Approximate values: calculated results with some random noise added.

For a system consisting of ZrS2/SnSe2 bilayer (remark: this method failed a lab check: barrier for holes), the approximate r²SCAN+rVV10 with HSE06 band edges VBO (SnSe2 − ZrS2) is 0.15 eV.
[approximate r²SCAN+rVV10 with HSE06 band edges] The VBO (BiI3 − SrFI) for SrFI on BiI3 (remark: this method failed a lab check: barrier for holes) is about 0.57 eV.
The approximate r²SCAN+rVV10 with HSE06 band edges result for the VBO (In2Se3-tet − CF) of CF/In2Se3-tet bilayer (remark: this method failed a lab check: barrier for holes) is 3.43 eV.
The approximate r²SCAN+rVV10 with HSE06 band edges result for the VBO (In2Se3-oct − ZnPS3) of ZnPS3/In2Se3-oct bilayer (remark: this method failed a lab check: barrier for holes) is -0.5 eV.
Using approximate r²SCAN+rVV10 with HSE06 band edges, we find that the VBO (arsenene − CdPSe3) for CdPSe3/arsenene bilayer (remark: this method failed a lab check: barrier for holes) is about 1.05 eV.
